At the ML-r²SCAN+U level, Na4CePuCrSbO11 in P-31c shows a κ_ph,min of 1.13 W/m·K. According to ML-DFT (r2SCAN), Pd₁₃Au₃ in Amm2 (remark: probably metallic, and in good metals electrons carry most of the heat) has a κ_ph,min of 0.718 W/m·K. At the ML-DFT (r2SCAN) level, Y₂Sc₂Hf₂O in I4/mmm (remark: probably metallic, and in good metals electrons carry most of the heat) shows a κ_ph,min of 0.685 W/m·K. At the ML-DFT (r2SCAN) level, La₅CrIn₂ in Pbam (remark: probably metallic, and in good metals electrons carry most of the heat) shows a κ_ph,min of 0.364 W/m·K. According to ML-DFT (r2SCAN), Y2ZrGaN in P4/mmm (remark: probably metallic, and in good metals electrons carry most of the heat) has a κ_ph,min of 0.97 W/m·K. According to ML-r²SCAN+rVV10, CoNbTe₄ in P-6m2 (remark: probably metallic, and in good metals electrons carry most of the heat) has a κ_ph,min of 0.408 W/m·K. According to ML-r²SCAN+rVV10, Ba₂₈Zn₁₄Hg₃Rh₈Br₇ in I4/m (remark: probably metallic, and in good metals electrons carry most of the heat) has a κ_ph,min of 0.314 W/m·K. At the ML-DFT (r2SCAN) level, LaAl4Si31RuRh in Cc shows a κ_ph,min of 1.36 W/m·K.